Compound & Space group & Method & Heat of formation [eV atom⁻¹] \\
\hline
WSbI & P63mc & ML-r2SCAN+rVV10 & 0.1 \\
Be₂PdIr & Fm3̄m & ML-DFT-PBEsol & -0.6 \\
PbAl₂TiMg₂O₉ & P3 & ML-DFT-r2SCAN & -2.7 \\
MgCaSrAsP & Cmc2₁ & ML-r2SCAN+rVV10 & -1.3 \\